Estimated by a model fitted to DFT

| formula | theory | remark | work of separation W_sep [J/m2] |
|---|---|---|---|
| cubic SrMg(100)/hexagonal Tc(0001) stack | ML-estimated r2SCAN+rVV10 | - | 2.43 |
| Fm-3m K2Te(110) on P21/m HfS3(001) | ML-estimated r2SCAN+rVV10 | - | 0.25 |
| hexagonal Zr5Al3C(10-10)/trigonal TiTe2(0001) stack | ML-estimated r2SCAN+rVV10 | - | 1.26 |
| hexagonal Ti(0001)/cubic Mo(110) stack | ML-estimated r2SCAN+rVV10 | - | 5.53 |
| Pm-3m Fe4N(100) on Cmc21 Bi2SiO5(110) | ML-estimated r2SCAN+rVV10 | this method failed a lab check: work of separation | 2.29 |
| hexagonal Sc5Si3(0001)/hexagonal CdBr2(0001) [4H polytype] stack | ML-estimated r2SCAN+rVV10 | this method failed a lab check: work of separation | 1.2 |
| tetragonal AgLaOS(102)/orthorhombic RuAl2(001) stack | ML-estimated r2SCAN+rVV10 | - | 1.46 |
| Fd-3m LaRu2(111) on Fm-3m Li3Sb(111) | ML-estimated r2SCAN+rVV10 | this method failed a lab check: work of separation | 1.61 |
| P4/nmm BiOI(001) on F-43m InP(110) | ML-estimated r2SCAN+rVV10 | - | 0.27 |
| P63mc GaN(11-20) on I-42d MgGeAs2(001) | ML-estimated r2SCAN+rVV10 | - | 1.23 |
| hexagonal TaB2(0001)/tetragonal W5Si3(101) stack | ML-estimated r2SCAN+rVV10 | - | 5.07 |
| P-6m2 MoP(10-10) on Fm-3m TiN(100) | ML-estimated r2SCAN+rVV10 | - | 1.64 |
| cubic Cu(100)/cubic Ni(110) stack | ML-estimated r2SCAN+rVV10 | - | 3.42 |
| P6/mmm TaB2(10-11) on I4/mmm WSi2(001) | ML-estimated r2SCAN+rVV10 | - | 2.71 |
| orthorhombic Cr3C2(001)/tetragonal NbAs(103) stack | ML-estimated r2SCAN+rVV10 | - | 3.36 |
| monoclinic Ni3Sn4(001)/hexagonal Cd(10-10) stack | ML-estimated r2SCAN+rVV10 | - | 1.53 |
| hexagonal Ta3AlC2(0001)/cubic LaMg3(100) stack | ML-estimated r2SCAN+rVV10 | - | 2.53 |
| hexagonal Mg(10-10)/hexagonal ZrB2(10-11) stack | ML-estimated r2SCAN+rVV10 | - | 2.12 |
| R-3 CaSnO3(01-12) on Fm-3m K2Se(111) | ML-estimated r2SCAN+rVV10 | - | 0.48 |
| Fm-3m Rb2S(110) on Fm-3m BaS(100) | ML-estimated r2SCAN+rVV10 | - | 0.4 |
| rhombohedral BaTiO3(11-20)/orthorhombic CaNb2O4(100) stack | ML-estimated r2SCAN+rVV10 | - | 1.05 |
| tetragonal FePt(001)/cubic SrN2O6(100) stack | ML-estimated r2SCAN+rVV10 | this method failed a lab check: work of separation | 3.81 |
| cubic AlP(110)/rhombohedral NdAlO3(10-14) stack | ML-estimated r2SCAN+rVV10 | - | 1.38 |
| hexagonal MoTe2(0001)/cubic GaSb(100) stack | ML-estimated r2SCAN+rVV10 | - | 0.29 |
| Fm-3m Au(111) on Fd-3m PrMg2(111) | ML-estimated r2SCAN+rVV10 | - | 2.75 |
| cubic LaMg(100)/cubic HfRu(100) stack | ML-estimated r2SCAN+rVV10 | - | 3.75 |
| cubic Nb3Au(111)/GaSe(0001) [P-6m2] stack | ML-estimated r2SCAN+rVV10 | this method failed a lab check: work of separation | 1.58 |
| cubic Cr3Si(111)/hexagonal WS2(0001) stack | ML-estimated r2SCAN+rVV10 | this method failed a lab check: work of separation | 1.5 |
| tetragonal NbPd3(001)/cubic ScAs(100) stack | ML-estimated r2SCAN+rVV10 | - | 2.95 |
| monoclinic CuAl(10-1)/cubic Na2Se(111) stack | ML-estimated r2SCAN+rVV10 | this method failed a lab check: work of separation | 0.78 |
| tetragonal Sn(110)/cubic Rh2P(110) stack | ML-estimated r2SCAN+rVV10 | - | 2.41 |
| TaN(11-20) [P-6m2]/cubic V3Sn(100) stack | ML-estimated r2SCAN+rVV10 | - | 4.67 |